Estimates from a network trained on simulations for real and hypothetical materials:

| Crystal | Symmetry | Method | Result |
|---|---|---|---|
| HgMgS2 | P-4m2 | ML-r2SCAN+rVV10 | F_vib including zero-point energy at 50 K 35.4 meV per atom |
| Sr3Mn2V4ZnO16 | C2 | ML-r2SCAN+U shifted to the HSE06 gap | linear absorption coefficient (direct transitions, 589 nm) 0.0 per μm |